Q: What does ML-r2SCAN+rVV10 give for DyH2(111) on an AgCuS(100) substrate (remark: this method failed a lab check)?
A: The interfacial work of separation is 1.69 J m-2.

Q: What does ML-r2SCAN+rVV10 give for MoSi2(001) on a Sc2Si2O7(010) substrate (remark: this method failed a lab check)?
A: The interfacial work of separation is 1.30 J m-2.

Q: What does ML-r2SCAN+rVV10 give for Sb2Te2Se(0001) on a GeAsSe(001) substrate (remark: this method failed a lab check)?
A: The interfacial work of separation is 0.26 J m-2.

Q: What does ML-r2SCAN+rVV10 give for LiPd(10-11) on a cubic BN(100) substrate (remark: this method failed a lab check)?
A: The interfacial work of separation is 2.65 J m-2.

Task: estimate the ML-r2SCAN+rVV10 result for PbF4(001) on a TlF(100) substrate (remark: this method failed a lab check).
Answer: interfacial work of separation 0.43 J m-2

Q: What does ML-r2SCAN+rVV10 give for P63/mmc Zr2InN(0001) on Fd-3m Si(100), fit 4 (remark: this method failed a lab check)?
A: The interfacial work of separation is 3.66 J m-2.

Task: estimate the ML-r2SCAN+rVV10 result for MnO(100) on an Ag2GeS3(010) substrate (remark: this method failed a lab check).
Answer: interfacial work of separation 0.74 J m-2

Q: What does ML-r2SCAN+rVV10 give for Pm-3m LaAlO3(100) on Pmc21 ScAlN2(100) [wurtzite (11-20)] (remark: this method failed a lab check)?
A: The interfacial work of separation is 2.56 J m-2.

Task: estimate the ML-r2SCAN+rVV10 result for R3c ZnSnO3(11-20) on F-43m InAs(110) (remark: this method failed a lab check).
Answer: interfacial work of separation 1.18 J m-2

Q: What does ML-r2SCAN+rVV10 give for CaZrO3(100) on a rhombohedral BaTiO3(11-20) substrate, lattice match 2 (remark: this method failed a lab check)?
A: The interfacial work of separation is 2.79 J m-2.

Q: What does ML-r2SCAN+rVV10 give for Pd7Se2(10-1) on a cubic TaN(100) substrate (remark: this method failed a lab check)?
A: The interfacial work of separation is 2.55 J m-2.

Task: estimate the ML-r2SCAN+rVV10 result for BeSe(110) on a TaSi2(0001) substrate (remark: this method failed a lab check).
Answer: interfacial work of separation 1.10 J m-2

Task: estimate the ML-r2SCAN+rVV10 result for SrMg(100) on a MgB9N(0001) substrate (remark: this method failed a lab check).
Answer: interfacial work of separation 2.40 J m-2

Task: estimate the ML-r2SCAN+rVV10 result for AlSb(110) on an Ir4Si5(001) substrate (remark: this method failed a lab check).
Answer: interfacial work of separation 1.71 J m-2

Q: What does ML-r2SCAN+rVV10 give for ErMg(100) on a MgS(100) substrate (remark: this method failed a lab check)?
A: The interfacial work of separation is 1.20 J m-2.

Task: estimate the ML-r2SCAN+rVV10 result for P4132 Ta3Al2C(110) on P63/mmc GaS(0001) (remark: this method failed a lab check).
Answer: interfacial work of separation 0.93 J m-2

Task: estimate the ML-r2SCAN+rVV10 result for MgAu(100) on a cubic CdSe(110) substrate (remark: this method failed a lab check).
Answer: interfacial work of separation 1.10 J m-2

Task: estimate the ML-r2SCAN+rVV10 result for GaP(111)B on an InF3(01-12) substrate, lattice match 2 (remark: this method failed a lab check).
Answer: interfacial work of separation 0.96 J m-2

Task: estimate the ML-r2SCAN+rVV10 result for MgO(100) on an Ag2SeO4(001) substrate (remark: this method failed a lab check).
Answer: interfacial work of separation 0.74 J m-2

Q: What does ML-r2SCAN+rVV10 give for R-3 MnTiO3(0001) on Pmc21 AlGaN2(010) [wurtzite (10-10)] (remark: this method failed a lab check)?
A: The interfacial work of separation is 1.64 J m-2.

Task: estimate the ML-r2SCAN+rVV10 result for Im-3m Ta(110) on I4/mmm ZrH2(101) (remark: this method failed a lab check).
Answer: interfacial work of separation 3.47 J m-2

Task: estimate the ML-r2SCAN+rVV10 result for CuInS2(110) on a SrTiO3(100) substrate (remark: this method failed a lab check).
Answer: interfacial work of separation 0.84 J m-2

Q: What does ML-r2SCAN+rVV10 give for Ti(10-11) on a CuGaTe2(110) substrate (remark: this method failed a lab check)?
A: The interfacial work of separation is 2.45 J m-2.

Q: What does ML-r2SCAN+rVV10 give for TiN(100) on a CrB(111) substrate (remark: this method failed a lab check)?
A: The interfacial work of separation is 2.35 J m-2.